Surrogate-model predictions

| formula | functional | remark | W_sep [J/m^2] |
|---|---|---|---|
| Ni2Si(100) (Pnma) deposited on WSi2(001) (I4/mmm) | ML-r²SCAN+rVV10 | - | 4.43 |
| WSe2(0001) (P6_3/mmc) deposited on AlGaN2(100) (Pmc2_1) [wurtzite (11-20)] | ML-r²SCAN+rVV10 | - | 0.38 |
| CuAlO2(01-12) (R-3m) deposited on LaInO3(001) (Pnma) | ML-r²SCAN+rVV10 | - | 1.67 |
| P63/mmc Os(10-10) on Fm-3m PbSe(100) | ML-r²SCAN+rVV10 | this method failed a lab check: work of separation | 2.19 |
| PtCoO2(01-12) (R-3m) deposited on Be(10-10) (P6_3/mmc) | ML-r²SCAN+rVV10 | - | 2.89 |
| V3Sn(100) (Pm-3n) deposited on Pt2Te3(0001) (R-3m) | ML-r²SCAN+rVV10 | - | 1.88 |
| TaN(100) (Fm-3m) deposited on Ni2In3(01-11) (P-3m1) | ML-r²SCAN+rVV10 | - | 1.74 |
| V3Si(100) (Pm-3n) deposited on NiSi(001) (Pnma) | ML-r²SCAN+rVV10 | - | 3.61 |